Approximate values: calculated results with some random noise added.

Next is a substitutional yttrium impurity at the titanium site complexed with a substitutional niobium impurity at the titanium site (Y_Ti–Nb_Ti) in anatase (TiO2), where approximate HSE06 puts the pairing energy for neutral defects (isolated defects minus complex) at about 2.08 eV.
Turning to the bismuth oxychloride/SnSb2Te4 vdW heterojunction, the approximate r²SCAN+rVV10 with HSE06 band edges CBO (BiOCl − SnSb2Te4) amounts to about 0.1 eV.
The short answer is that the approximate r²SCAN+rVV10 with HSE06 band edges p-type SBH for a film of Mo3Ga (100) on Ca3VN3 (100) (remark: this method failed a lab check: a barrier's change between two metals on one substrate) is 0.9 eV.
Result for a silicon vacancy complexed with a carbon-on-silicon antisite defect (V_Si–C_Si) in 4H-SiC (P63mc) (remark: C_Si–v_Si can rearrange into a lower defect; v_Si can rearrange into a lower defect), approximate r2SCAN level, pairing energy for C_Si^× + V_Si′′′ ⇌ (C_Si-V_Si)′′′ (isolated defects minus complex): about 0.33 eV.
Note on a Ta5B6/indium phosphide (110) stack (remark: this method failed its lab check): n-type SBH with approximate r²SCAN with HSE06 band edges is 0.44 eV.
Turning to a substitutional phosphorus impurity at the carbon site complexed with a substitutional arsenic impurity at the silicon site (P_C–As_Si) in 4H-SiC (P63mc) (remark: As_Si–P_C(0) can rearrange into a lower defect), the approximate HSE06 metastable E_CBM - E(+/0) amounts to 0.4 eV.
For the CBO (PbI2 − Mo0.75W0.25S2) of the lead iodide/MoxW1−xS2 (x = 0.75) vdW heterojunction, approximate r²SCAN+rVV10 with HSE06 band edges yields about -0.10 eV.
The approximate HSE06+SOC data give the VBO (AlN − In0.1875Ga0.8125N) for an aluminum nitride/InxGa1−xN (x = 0.1875) heterostructure on a (0001) GaN substrate (remark: this method failed a lab check: barrier for holes) as -0.55 eV.
In this work, the unrelaxed separation energy per unit area for the indium monoselenide monolayer/CuZn (110) interface at the approximate r²SCAN+rVV10 level is about 0.4 J/m².
